A fitted model's guesses for known or invented materials (not simulated directly)

When La2NTe (P4/nmm) is calculated with ML-r²SCAN+rVV10, the estimated band gap with SOC is 0.0 eV. We ran ML-HSE06 on C4H6AgN3 (I-42d) and found that its estimated band gap with SOC is 4.4 eV. When Nb$_2$O$_5$ (Pmma) is calculated with ML-HSE06, the estimated band gap with SOC is 3.2 eV. When La$_6$TeO$_{12}$ (R$\bar{3}$) is calculated with ML-HSE06, the estimated band gap with SOC is 4.6 eV.